Properties predicted by machine learning.

ML-DFT (PBEsol) run on BaRhZn (No. 194) finished: Young's modulus (Y) = 47.0 GPa
ML-r2SCAN meta-GGA run on Y2ZrS2 (No. 71) finished: Young's modulus (Y) = 124 GPa